Estimates, from a fitted model

Columns: ML-estimated melting temperature [K]; ML-estimated average atomic volume [Å³ per atom]
Zr0.6Y0.4O1.893 = 2596 12.74
F (Cmce) = 75.6 15.27
Rb3Tl4Sn6I21Pb = 628 41.1
Br12InRu3 = 594 28.6
Ti0.74Mn2.26 = 1562 12.99
Ru0.9Co0.1S1.9 = 1699 14.78
CaAu = 1319 25.0
Ce3Mg5 = 1035 28.6
InRhO3 = 1711 11.08
LaTiFe11 (I4/mmm) = 1511 13.89
LaTlCu2Ag2 = 1053 19.34
SmGa2Ni = 1398 18.42
NaAs = 859 24.3
Zn4SiTc4O20 = 1006 13.93
Lu3Bi = 1911 27.5
PCuSe3 = 781 23.5
K3TbS3 = 1300 29.6
LiSmV4O12 = 1276 13.29
CsP = 909 35.5
SrEr = 1216 40.9
SrMo2O5 = 1707 13.22
LiCuPdF5 (Pnma) = 932 11.71
Gd26Co8C9 = 1373 22.0
Ca0.96Sr0.04O0.96 = 2834 14.06